Estimates for ideal, clean interfaces

ML-r2SCAN+rVV10 predicts that Sr(001) on NiGe(210) (remark: this method has passed no lab check, and failed one on pairs that react) has an ideal work of separation (W_sep) of 2.05 J m-2.
ML-r2SCAN+rVV10 predicts that a Ti3AlC(100) [Pm-3m]/SrTl(111) [Pm-3m] stack has a separation work of 1.75 J m-2.